Estimates, from a fitted model

# ML-estimated band gap [eV]; ML-estimated relative permittivity; ML-estimated highest Raman-active frequency [THz]; ML-estimated heat conductivity [W/(m K)]; ML-estimated Debye temperature [K]
Bi1.75Al0.25SI2O11: 3.78 19 31.5 0.9 239
BaNaN: 0.98 23 12.6 1.8 222
Cu<sub>3</sub>O<sub>2</sub>Cl<sub>2</sub>: 1.96 7.4 19.8 2.6 259
Zr0.95Cu0.05S2: 1.69 33 10.3 5.8 283
Fe<sub>2</sub>Se<sub>3</sub>: 0.76 16 8.29 3.0 214
MoSe0.86Te1.14: 1.17 16 9.87 14 226
ZnCd<sub>2</sub>IrO<sub>6</sub>: 0.91 19 21.0 2.7 339
Li2Sn3Se4O12: 4.23 9 24.1 2.6 292